Learned estimates of DFT results for real and hypothetical materials (not simulated directly).

Formula & Functional & Remark & per-atom formation energy [eV per atom] \\
\hline
SiCaOxNy glass (Si:Ca = 62:38, O:N = 70:30) & ML-r²SCAN+rVV10 & a learned potential made the glass & -2.57 \\
amorphous Hf57Sc17Y14Zr12 oxide & ML-r²SCAN+rVV10 & a learned potential made the glass & -3.77 \\
amorphous Zr58La35B7 oxide & ML-r²SCAN+rVV10 & a learned potential made the glass & -3.66 \\
Y₀.₇Zr₀.₁₄Hf₀.₁₁Si₀.₀₅O₁.₆₅ glass & ML-r²SCAN+rVV10 & a learned potential made the glass & -3.77 \\